Estimates for ideal, clean interfaces

a film of VRh3(100) [Pm-3m] on V(110) [Im-3m] was studied in ML-r2SCAN+rVV10, where its work of separation equals 5.61 J/m².